NiB on 6H-SiC(000-1)
functional: ML-r2SCAN with HSE06 band edges
remark: this method failed a lab check
n-type SBH: 1.02 eV

Zn2HfCd (space group Fm-3m), (221) surface
functional: ML-DFT-r2SCAN
work function Φ: 4.13 eV

Ga(010)/matlockite-structured LaOBr(001)
functional: ML-r2SCAN+rVV10 with HSE06 band edges
n-type SBH: 1.90 eV

tetragonal SrLa₂Si₆ON₁₀ (space group P4bm)
functional: ML-DFT-r2SCAN
elastic shear modulus: 94 GPa